Learned estimates of DFT results for materials that may not exist (not calculations):

When the β-Al$_{1.25}$In$_{0.25}$Ga$_{0.5}$O$_3$/β-Al$_{1.25}$In$_{0.5}$Lu$_{0.25}$O$_3$ heterojunction, strained to β-Al$_{0.5}$In$_{0.5}$GaO$_3$ (−201) is calculated with an ML model of a dielectric-dependent hybrid + SOC (remark: this method failed a lab check), the hole barrier from the first layer into the second is -0.18 eV.

When Fr2Ac6Pd5Se7 (space group Pna21) is calculated with ML-DFT-r2SCAN, the predicted band gap is 0.25 eV.

When orthorhombic scandium titanium vanadium oxide (ScTi$_2$VO$_6$) (space group No. 71) is calculated with ML-DFT-r2SCAN, the electronic permittivity by r2SCAN is 7.76.

When amorphous Ga18Ge8Te74 is calculated with ML-r²SCAN+rVV10 (remark: a learned potential made the glass), the Young's modulus is 22.4 GPa.

We ran ML-r²SCAN+rVV10 on a-LaTaAlHfO$_x$ (La:Ta:Al:Hf = 49:29:17:5) (remark: a learned potential made the glass) and found that its density is 6.67 g/cm³.

We ran ML-DFT-r2SCAN on amorphous Si63Ba24B13 oxynitride with 10% N (remark: a learned potential made the glass) and found that its static dielectric constant is 7.36.

We ran ML-DFT-HSE06 on orthorhombic Mg$_2$TeSeO$_8$ (space group No. 64) (remark: without LO-TO splitting) and found that its highest zone-center phonon is 938 cm⁻¹.

When orthorhombic CrHCO$_3$·2H$_2$O (space group No. 19) is calculated with ML-DFT-HSE06, the electronic permittivity is 2.68.

When a dilute Ge solute in Sn (space group C2/m) is calculated with ML-r²SCAN+rVV10, the heat of solution from its element is 0.41 eV.

We ran ML-DFT-r2SCAN on a (01-18) slab of rhombohedral Nb-Mn compound Nb$_5$Mn$_2$ (space group No. 166) and found that its surface energy is 2.25 J/m².

We ran ML-DFT-HSE06 on orthorhombic lutetium platinum oxide (Lu$_2$PtO$_4$) (space group No. 64) and found that its predicted band gap is 2.20 eV.

When the (100) surface of Ta3Mg (space group Fm-3m) is calculated with ML-DFT-r2SCAN, the surface energy is 1.92 J/m².

We ran ML-r²SCAN+rVV10 on orthorhombic lithium tin selenide (Li$_2$SnSe$_3$) (space group No. 36) and found that its electron effective mass is 0.45 electron masses.

When a tetragonal BaO$_2$(001)/cubic Si(100) junction, fit 3 is calculated with ML-r²SCAN+rVV10 with HSE06 band edges, the valence offset (film less substrate) is -0.77 eV.

When a Mo$_3$Ni/a-Al$_2$O$_3$ gate stack is calculated with ML-DFT-r2SCAN (remark: a learned potential made the glass), the unrelaxed work of separation is 2.10 J/m².

When hexagonal potassium peroxide (space group No. 189) is calculated with ML-DFT-HSE06, the predicted band gap is 3.95 eV.

When Im-3m Li(100) on P63/mmc Ta2AlC(0001) is calculated with ML-r²SCAN+rVV10 (remark: this method failed a lab check), the work of separation is 2.23 J/m².

We ran ML-DFT-r2SCAN on SmGe2BO7 (space group C2/m) (remark: 4f levels left out) and found that its predicted band gap is 4.54 eV.

We ran ML-DFT-r2SCAN on a MgIn contact on Si(111), with interfacial C and found that its interface energy is 0.76 J/m².

When tetragonal Ag$_2$CdSiS$_4$ (space group No. 82) is calculated with ML-r²SCAN+rVV10, the electron effective mass is 0.224 electron masses.

We ran ML-DFT-r2SCAN on hexagonal Ba-Sr-Zn-Ga compound Ba$_3$Sr$_9$Zn$_6$Ga$_{40}$ (space group No. 190) and found that its predicted band gap is 0.00 eV.

We ran ML-DFT-r2SCAN on the interchange of one Ni atom and one Hf atom in tetragonal Hf-Ni compound Hf$_2$Ni (space group No. 140) (charge: 0) and found that its energy to exchange two nearby atoms is 2.45 eV.

We ran ML-DFT-r2SCAN on the (0001) surface of Mg5ZnGa9 (space group R-3) and found that its work function is 3.95 eV.

We ran ML-DFT-r2SCAN on orthorhombic magnesium cadmium sulfide (Mg$_2$CdS$_3$) (space group No. 36) (temperature: 300) and found that its mean lattice thermal conductivity with one isotope of each element at 300 K by the Boltzmann equation in r2SCAN is 8.7 W/(m K).

When rhombohedral Hf-Pt-Be compound HfPt$_2$Be$_8$ (space group No. 160) is calculated with ML-DFT-r2SCAN, the predicted band gap is 0.00 eV.

We ran ML-DFT-r2SCAN on tetragonal Cr$_2$Ge$_3$O$_{12}$ (space group No. 82) and found that its hole mass is 12.1 m_e.

When triclinic Na$_2$Mg$_{10}$Cu$_4$SiSb$_6$O$_{32}$ (space group No. 2) is calculated with ML-DFT-r2SCAN, the hole mass is 15.6 m_e.

We ran ML-DFT-r2SCAN on a neutral N vacancy defect in monoclinic Am$_5$As$_2$N$_6$ (space group No. 12) (N-rich conditions) and found that its formation energy is 0.68 eV.

We ran ML-r²SCAN+rVV10 on a-WTiZrO$_x$ (W:Ti:Zr = 52:30:18) (remark: a learned potential made the glass) and found that its formation energy is -2.72 eV/atom.

We ran ML-DFT-r2SCAN on orthorhombic Ba-Pb-Au compound Ba$_4$PbAu$_3$ (space group No. 25) and found that its shear modulus is 13.0 GPa.

We ran ML-r²SCAN with HSE06 band edges on a F vacancy defect in tetragonal thallium magnesium fluoride (Tl$_2$MgF$_4$) (space group No. 139) (remark: further charges may be stable) and found that its transition level above valence band (+1/0) is 3.58 eV.

When rhombohedral mercury cadmium sulfide (HgCd$_4$S$_5$) (space group No. 160) is calculated with ML-r²SCAN and r²SCAN+rVV10, the electronic permittivity is 6.20.